Output of a DFT surrogate for known or invented materials.

[ML-DFT-r2SCAN] monoclinic KSrNiIrO6 (space group C2/m): ΔE_f = -1.53 eV atom⁻¹